According to ML-r²SCAN, a neutral Bi vacancy in LaBiO4 in C2/c (Bi-rich) has an unrelaxed formation energy E_f of 11.1 eV. At the ML-r²SCAN level, v_Cr⁰ in Cr₃O in P-31c, #163 (under chromium-rich conditions) shows an unrelaxed formation energy E_f of 1.11 eV. At the ML-r2SCAN+rVV10 level, v_Se⁰ in SbAs₃Se₆ in Pnma, #62 (under selenium-rich conditions) shows an unrelaxed formation energy E_f of 1.82 eV. According to ML-r2SCAN+rVV10, a neutral Sb vacancy in GaAlSb2 in I-42d (Sb-rich) has an unrelaxed formation energy E_f of 4.20 eV. According to ML-r²SCAN, v_C⁰ in Lu₆Al₂C in Fm-3m, #225 (under carbon-rich conditions) has an unrelaxed formation energy E_f of 2.30 eV. At the ML-r²SCAN level, a neutral La vacancy in La3Ni in Pnma (La-rich) shows an unrelaxed formation energy E_f of 2.01 eV. At the ML-r²SCAN level, v_Al⁰ in CaAcAl₃O₇ in Cmm2, #35 (under aluminum-rich conditions) shows an unrelaxed formation energy E_f of 13.6 eV. At the ML-r²SCAN level, a neutral Sc vacancy in YScO3 in Pnma (Sc-rich) shows an unrelaxed formation energy E_f of 15.7 eV. According to ML-r²SCAN, a neutral Mn vacancy in MnN in Fm-3m (Mn-rich) has an unrelaxed formation energy E_f of 2.97 eV. According to ML-r²SCAN, v_Si⁰ in SiN₄ in Imm2, #44 (under silicon-rich conditions) has an unrelaxed formation energy E_f of 13.6 eV. At the ML-r²SCAN level, Va_Al⁰ in KV₂Al₂₀ in Fd-3m, #227 (under aluminum-rich conditions) shows an unrelaxed formation energy E_f of 0.89 eV. At the ML-r²SCAN level, v_Si⁰ in CoAl₃Si₈ in Pm-3m, #221 (under silicon-rich conditions) shows an unrelaxed formation energy E_f of 1.28 eV. At the ML-r²SCAN level, a neutral Ca vacancy in CaMn2Ge2 in I4/mmm (Ca-rich) shows an unrelaxed formation energy E_f of 3.15 eV. At the ML-r²SCAN level, a neutral Se vacancy in Ni3In2Se2 in R-3m (Se-rich) shows an unrelaxed formation energy E_f of 2.71 eV. According to ML-r²SCAN, a neutral Al vacancy in Ta4AlBi3 in P63/mmc (Al-rich) has an unrelaxed formation energy E_f of 2.54 eV. According to ML-r²SCAN, a neutral Hg vacancy in Ba3TiAg2HgS10 in P-1 (Hg-rich) has an unrelaxed formation energy E_f of 2.38 eV. According to ML-r²SCAN, v_Co⁰ in Zn₂In₆CoAg₃ in Cmcm, #63 (under cobalt-rich conditions) has an unrelaxed formation energy E_f of 0.57 eV. At the ML-r²SCAN level, v_Te⁰ in Fe₄Te₃ in C2/m, #12 (under tellurium-rich conditions) shows an unrelaxed formation energy E_f of 2.59 eV. At the ML-r2SCAN+rVV10 level, v_Zr⁰ in ZrS₂Cl₂ in C2/m, #12 (under zirconium-rich conditions) shows an unrelaxed formation energy E_f of 9.5 eV. At the ML-r²SCAN level, a neutral N vacancy in MgZn2N2 in Cmce (N-rich) shows an unrelaxed formation energy E_f of 1.95 eV. According to ML-r²SCAN, v_Si⁰ in Ti₃SiSn₂ in P6₃/mmc, #194 (under silicon-rich conditions) has an unrelaxed formation energy E_f of 2.04 eV. According to ML-r²SCAN, a neutral Ti vacancy in MnTi3 in P63/mmc (Ti-rich) has an unrelaxed formation energy E_f of 2.42 eV. At the ML-r²SCAN level, v_P⁰ in yavapaiite-type BaSn(PO₄)₂ (under phosphorus-rich conditions) shows an unrelaxed formation energy E_f of 16.8 eV. According to ML-r2SCAN+rVV10, a neutral S vacancy in Cu2ZnSiSe2S2 in Fmm2 (S-rich) has an unrelaxed formation energy E_f of 4.05 eV. At the ML-r²SCAN level, v_Sc⁰ in Sc₇Si₂P₂ in Imm2, #44 (under scandium-rich conditions) shows an unrelaxed formation energy E_f of 2.27 eV. At the ML-r2SCAN+rVV10 level, v_O⁰ in Bi₃O₂Se₃ in P4/n, #85 (under oxygen-rich conditions) shows an unrelaxed formation energy E_f of 3.81 eV. According to ML-r²SCAN, v_Zn⁰ in Y₃ZnN in Pm-3m, #221 (under zinc-rich conditions) has an unrelaxed formation energy E_f of 2.80 eV. According to ML-r²SCAN, v_O⁰ in La₂Ag₂WS₃O₁₆ in R3, #146 (under oxygen-rich conditions) has an unrelaxed formation energy E_f of 3.07 eV. At the ML-r²SCAN level, a neutral Mg vacancy in Mg30NiZnO32 in P4/mmm (Mg-rich) shows an unrelaxed formation energy E_f of 9.3 eV. At the ML-r²SCAN level, v_Cr⁰ in Cr₃GeC in P-42₁m, #113 (under chromium-rich conditions) shows an unrelaxed formation energy E_f of 1.31 eV. According to ML-r²SCAN, v_Cu⁰ in Sr₂CuFeO₃S in P4/nmm, #129 (under copper-rich conditions) has an unrelaxed formation energy E_f of 0.59 eV. According to ML-r²SCAN, v_Mg⁰ in Mg₂RuO₄ in Pbca, #61 (under magnesium-rich conditions) has an unrelaxed formation energy E_f of 6.7 eV.